ML-r2SCAN predicts that Nb5Rh6Ga (Immm) has an enthalpy of formation of -0.5 eV per atom.

ML-r2SCAN predicts that SnAl<sub>2</sub>Ga<sub>2</sub>Sb<sub>2</sub>Te (#5) has a high-frequency dielectric constant ε<sub>∞</sub> (r2SCAN) of 13.

ML-r2SCAN+rVV10 predicts that AgNaKPS<sub>4</sub> (100) (#82) has an ionisation energy of 5.6 eV.

ML-r2SCAN gives non-crystalline Si<sub>0.66</sub>Ta<sub>0.23</sub>Mg<sub>0.11</sub>O<sub>1.385</sub>N<sub>0.414</sub> (remark: a learned potential made the glass) an energy of formation (E<sub>form</sub>) of -2.4 eV per atom.